Neural-network predictions for known or invented materials (not first-principles results).

At the ML-HSE06 with spin–orbit coupling level, the In0.125Ga0.875As/GaAs0.8125Sb0.1875 interface (substrate: ZnTe(110)) (remark: this method failed a lab check) shows a conduction band offset ΔEc (positive if lower in In0.125Ga0.875As) of 0.12 eV.
According to ML-HSE06 with spin–orbit coupling, the Cd0.75Mg0.25S0.875Se0.125/CdTe interface (substrate: InP(001)) (remark: this method failed a lab check) has a conduction band offset ΔEc (positive if lower in Cd0.75Mg0.25S0.875Se0.125) of 0.32 eV.
According to ML-HSE06 with spin–orbit coupling, the In0.75Al0.25P/ZnSe0.8125Te0.1875 interface (substrate: ZnS0.75Te0.25(110)) (remark: this method failed a lab check) has a conduction band offset ΔEc (positive if lower in In0.75Al0.25P) of 0.18 eV.
According to ML-HSE06 with spin–orbit coupling, the In0.1875Al0.25Ga0.5625As/Al0.25Ga0.75Sb interface (substrate: Al0.375Ga0.625P(001)) (remark: this method failed a lab check) has a conduction band offset ΔEc (positive if lower in In0.1875Al0.25Ga0.5625As) of -0.27 eV.
According to ML-HSE06 with spin–orbit coupling, the In0.3125Ga0.6875As0.6875P0.3125/In0.125Ga0.875P0.8125Sb0.1875 interface (substrate: GaAs(001)) (remark: this method failed a lab check) has a conduction band offset ΔEc (positive if lower in In0.3125Ga0.6875As0.6875P0.3125) of 0.40 eV.
At the ML-HSE06 with spin–orbit coupling level, the In0.1875Al0.8125Sb/GaAs0.0625Sb0.9375 interface (substrate: GaP(001)) (remark: this method failed a lab check) shows a conduction band offset ΔEc (positive if lower in In0.1875Al0.8125Sb) of 0.37 eV.
According to ML-HSE06 with spin–orbit coupling, the In0.5Ga0.5As0.25P0.75/GaAs interface (substrate: GaAs(110)) (remark: this method failed a lab check) has a conduction band offset ΔEc (positive if lower in In0.5Ga0.5As0.25P0.75) of -0.07 eV.
According to ML-HSE06 with spin–orbit coupling, the InP/Al0.6875Ga0.3125As interface (substrate: AlAs(001)) (remark: this method failed a lab check) has a conduction band offset ΔEc (positive if lower in InP) of 0.48 eV.
At the ML-HSE06 with spin–orbit coupling level, the GaP/In0.4375Ga0.5625As interface (substrate: InP(001)) (remark: this method failed a lab check) shows a conduction band offset ΔEc (positive if lower in GaP) of -0.32 eV.
According to ML-HSE06 with spin–orbit coupling, the In0.0625Ga0.9375N/Mg0.125Cd0.25Zn0.625O interface (substrate: In0.125Ga0.875N(0001)) (remark: this method failed a lab check) has a conduction band offset ΔEc (positive if lower in In0.0625Ga0.9375N) of -0.55 eV.
According to ML-HSE06 with spin–orbit coupling, the In0.5625Ga0.4375Sb/In0.625Al0.375Sb interface (substrate: GaSb(001)) (remark: this method failed a lab check) has a conduction band offset ΔEc (positive if lower in In0.5625Ga0.4375Sb) of 0.41 eV.
At the ML-HSE06 with spin–orbit coupling level, the InP/In0.375Al0.625As0.1875Sb0.8125 interface (substrate: In0.3125Ga0.6875Sb(001)) (remark: this method failed a lab check) shows a conduction band offset ΔEc (positive if lower in InP) of 0.84 eV.
According to ML-HSE06 with spin–orbit coupling, In0.1875Ga0.8125As/Al0.75Ga0.25As0.375P0.625 on Ge(110) (remark: this method failed a lab check) has a conduction band offset ΔEc (positive if lower in In0.1875Ga0.8125As) of 0.21 eV.
At the ML-HSE06 with spin–orbit coupling level, the Si0.03125Ge0.96875/Si0.96875Sn0.03125 interface (substrate: Si0.75Ge0.25(001)) (remark: this method failed a lab check) shows a conduction band offset ΔEc (positive if lower in Si0.03125Ge0.96875) of -0.46 eV.
At the ML-HSE06 with spin–orbit coupling level, the In0.125Ga0.875As/In0.125Ga0.875As0.75Sb0.25 interface (substrate: AlAs0.5625P0.4375(001)) (remark: this method failed a lab check) shows a conduction band offset ΔEc (positive if lower in In0.125Ga0.875As) of 0.07 eV.
According to ML-HSE06 with spin–orbit coupling, Ge/Si0.96875Sn0.03125 on GaAs(001) (remark: this method failed a lab check) has a conduction band offset ΔEc (positive if lower in Ge) of -0.63 eV.
According to ML-HSE06 with spin–orbit coupling, the In0.3125Ga0.6875As0.75Sb0.25/GaAs0.75Sb0.25 interface (substrate: InP(001)) (remark: this method failed a lab check) has a conduction band offset ΔEc (positive if lower in In0.3125Ga0.6875As0.75Sb0.25) of 0.13 eV.
At the ML-HSE06 with spin–orbit coupling level, the Al0.375Ga0.625As0.375P0.625/AlAs0.875Sb0.125 interface (substrate: GaAs0.875P0.125(110)) (remark: this method failed a lab check) shows a conduction band offset ΔEc (positive if lower in Al0.375Ga0.625As0.375P0.625) of -0.31 eV.
At the ML-HSE06 with spin–orbit coupling level, the CdS0.375Se0.625/In0.1875Al0.8125Sb interface (substrate: AlSb(001)) (remark: this method failed a lab check) shows a conduction band offset ΔEc (positive if lower in CdS0.375Se0.625) of 1.27 eV.
At the ML-HSE06 with spin–orbit coupling level, GaAs0.9375P0.0625/GaAs0.5P0.5 on GaAs(001) (remark: this method failed a lab check) shows a conduction band offset ΔEc (positive if lower in GaAs0.9375P0.0625) of 0.24 eV.
At the ML-HSE06 with spin–orbit coupling level, the InAs0.9375P0.0625/GaP0.3125Sb0.6875 interface (substrate: InP(110)) (remark: this method failed a lab check) shows a conduction band offset ΔEc (positive if lower in InAs0.9375P0.0625) of 0.75 eV.
According to ML-HSE06 with spin–orbit coupling, In0.75Al0.25As/ZnSe0.75Te0.25 on InP(001) (remark: this method failed a lab check) has a conduction band offset ΔEc (positive if lower in In0.75Al0.25As) of 0.48 eV.
At the ML-HSE06 with spin–orbit coupling level, the In0.6875Ga0.3125As/In0.8125Al0.1875As interface (substrate: InP(001)) (remark: this method failed a lab check) shows a conduction band offset ΔEc (positive if lower in In0.6875Ga0.3125As) of 0.20 eV.
At the ML-HSE06 with spin–orbit coupling level, Si0.75Ge0.25/Ge0.90625Sn0.09375 on Si(110) (remark: this method failed a lab check) shows a conduction band offset ΔEc (positive if lower in Si0.75Ge0.25) of -0.13 eV.